Task: estimate the ML-GW (G0W0 from r2SCAN) result for La2MgSiO6 (P21/c).
Answer: estimated smallest valence-to-conduction band separation at the same k-point 6.99 eV

Task: estimate the ML-DFT (r2SCAN) result for beryllium nitride (Be3N2) (#36).
Answer: estimated smallest valence-to-conduction band separation at the same k-point 4.31 eV